the Ag3Sb–Ge (111) interface was studied in ML-r2SCAN with HSE06 band edges (remark: this method failed a lab check), where its electron barrier equals 0.64 eV.
A neutral Rb vacancy in RbAgMgGeSe4 (I-4) (Rb-rich) was studied in ML-r2SCAN, where its formation energy equals 3.37 eV.
Cu2O3Si (C2, no. 5) was studied in ML-HSE06, where its electronic permittivity equals 3.73.
Al2NiBi4Pd21Au (Fmmm) was studied in ML-r2SCAN, where its plasma frequency equals 2.87 eV.
the Mo (110)/Si2N2O (010) interface was studied in ML-r2SCAN+rVV10 with HSE06 band edges, where its electron barrier equals 3.84 eV.
Within ML-r2SCAN+U, the (100) face of yttrium chromate(VI) (Y2Cr3O12) (P-1, no. 2) is found to have a surface energy of 0.36 J/m2.
The (02-21) surface of PbBe15O16 (P3) was studied in ML-r2SCAN, where its adsorption energy of H by r2SCAN equals 0.58 eV.
An aluminum antisite on the nickel site in zirconium aluminum nickel oxide ZrAl2Ni2O6 (Cc, no. 9) was studied in ML-DD-RSH-CAM (remark: further charges may be stable), where its transition level above valence band (+1/0) equals 2.29 eV.